Calculated results with some random noise added

monoclinic HfO2 [P21/c], barium on the hafnium site next to fluorine in place of one oxygen atom by approximate HSE06 => ε(-1/-3) measured down from the conduction band edge -0.28 eV